Estimates, from a fitted model

Columns: ML-estimated band gap energy [eV]; ML-estimated atomic volume [Å³]; ML-estimated heat of formation [eV/atom]
Rb3EuSe3O12, 2.92, 17.6, -1.68
Bi3IO4, 2.30, 19.9, -1.21
Sr3AlP3, 1.58, 27, -1.21
CuBi0.7Sb0.3SCl2 [Cmcm], 1.36, 22, -0.69
NiO3V, 1.33, 9.8, -2.02
BaCr1.96Mn0.04O7, 1.81, 15.3, -2.11
AlCu2GeS4, 2.37, 18.8, -0.71
HgZn2.7Cd0.3S4, 2.32, 21, -0.78
ZnIn2Te2.44Se1.56, 1.52, 30, -0.56
GeLaRbSe4, 2.48, 31, -1.36
Hf2Mg7SSe10, 2.16, 22, -1.52
Cs3Ta2NbO9, 3.71, 17.6, -2.83
CoIn2Se4 [I-4], 1.44, 26, -0.56
Na4P3Se14, 2.16, 27, -0.50
O4PtSe [P42/m], 2.38, 13.5, -0.73
Cu2GaS2Se, 1.36, 19.2, -0.54
Ce8In2O15, 2.55, 15.7, -3.44
Zn0.02Cd0.98S, 2.45, 25, -0.78
Sr0.98Ca0.02S, 4.28, 27, -2.46
ZnSiCu2S1.2O2.8 [Pmn21], 2.90, 13.3, -1.50
GdS2Tl [R-3m], 2.19, 26, -1.66
Nd4Ru3O12, 0.32, 12.5, -2.57
GeRb2Te3, 1.20, 40, -0.75
As3Ge2Mn3O7Tb3, 1.32, 15.7, -2.14
Ag2BaSe2, 1.63, 26, -1.03
Mg3P6WSe14, 1.59, 24, -0.50
Bi3IIn2Te7, 0.63, 34, -0.30
In0.6Ga1.4O3, 3.99, 11.3, -2.15
As0.05P4.95Se2, 1.88, 25, -0.10
La5P2S9Cl3, 3.15, 25, -1.91
InHg7Te6Cl5, 2.07, 30, -0.51
GdPtSb, 0.20, 24, -1.27